Estimates, from a fitted model

For each compound: ML-estimated elastic constant C12 [gigapascals]; ML-estimated shear modulus [GPa]; ML-estimated melting point [K]; ML-estimated formation enthalpy [eV/atom]
NiPdO₂, 116, 61, 1709, -0.98
LiNi₀.₂₆Mn₁.₇₄O₄, 83, 51, 1536, -2.02
GaK₃I₆, 7.8, 4.91, 648, -1.25
Ba3Mn5P2O16 [P-3m1], 67, 46.9, 1608, -2.62
BaSi₁₂, 49.3, 52, 1329, -0.10
TiBr₃Cl, 4.91, 4.30, 323, -1.42
F₂, 3.57, 3.52, 78.0, -0.22
AlAu [Pm-3m], 109, 39.1, 1181, -0.40